Surrogate-model predictions

P63mc CdSe(10-10) on R-3m RbTbSe2(10-14)
functional: surrogate r2SCAN+rVV10
work of separation (WoS): 0.46 J/m^2